Estimated by a model fitted to DFT

tetragonal Ni₃P (100)/rutile RuO₂ (110) by surrogate r2SCAN+rVV10 => work of separation W_sep 2.38 J/m2